A fitted model's guesses for known or invented materials (not simulated directly):

ML-HSE06 on a learned potential's paths run on cubic Ba2GeO3 (space group P213), Ba diffusion via vacancies, ion charge: 2, path: the easiest finished: migration energy = 0.93 eV
ML-r2SCAN on a learned potential's paths run on RaSr3Zn2O6 (space group C2/c), O migration by the vacancy mechanism, charge: -2, path: the easiest finished: migration energy = 0.72 eV